Machine-learning estimates (not calculations):

ML-r²SCAN predicts that dilute-limit Pd incorporation in face-centered cubic Ru has an impurity solution energy relative to its pure element of 0.64 eV.